Surrogate-model predictions

When P63/mmc Hf2S(10-12) on Pmn21 WTe2(001) is calculated with ML-estimated r2SCAN+rVV10, the interfacial work of separation is 1.73 J/m2.
We ran ML-estimated r2SCAN+rVV10 on I-43d Y2C3(100) on I-4 Cu2ZnSnSe4(001) (remark: this method failed a lab check: work of separation) and found that its interfacial work of separation is 2.61 J/m2.
We ran ML-estimated r2SCAN+rVV10 on CaZnF4(001) covered by Nd2O2Se(0001) and found that its interfacial work of separation is 1.17 J/m2.
When Na2Se(111) covered by HoTe(100) is calculated with ML-estimated r2SCAN+rVV10 (remark: this method failed a lab check: work of separation), the interfacial work of separation is 0.36 J/m2.
We ran ML-estimated r2SCAN+rVV10 on SrCaGe(001) covered by In(110) (remark: this method failed a lab check: work of separation) and found that its interfacial work of separation is 1.19 J/m2.
When GaP(110) covered by Ti6Ge5(110) is calculated with ML-estimated r2SCAN+rVV10 (remark: this method failed a lab check: work of separation), the interfacial work of separation is 2.2 J/m2.
We ran ML-estimated r2SCAN+rVV10 on LaVO4(001) covered by CuS(0001) (remark: this method failed a lab check: work of separation) and found that its interfacial work of separation is 0.66 J/m2.
When Ir(111) in contact with CrB-type NbB(010) is calculated with ML-estimated r2SCAN+rVV10 (remark: this method has passed no lab check, and failed one on pairs that react), the interfacial work of separation is 5.48 J/m2.
We ran ML-estimated r2SCAN+rVV10 on PtS(112) covered by Ir3Si(101) (remark: this method failed a lab check: work of separation) and found that its interfacial work of separation is 2.68 J/m2.
We ran ML-estimated r2SCAN+rVV10 on Mg(0001) in contact with delafossite-type PtCoO2(11−20) (remark: this method has passed no lab check, and failed one on pairs that react) and found that its interfacial work of separation is 2.76 J/m2.
When P-6m2 TaN(10-10) on P21/c As2S3(010) is calculated with ML-estimated r2SCAN+rVV10 (remark: this method failed a lab check: work of separation), the interfacial work of separation is 0.3 J/m2.
We ran ML-estimated r2SCAN+rVV10 on ThNi2(0001) covered by MoGe2(101) and found that its interfacial work of separation is 3.9 J/m2.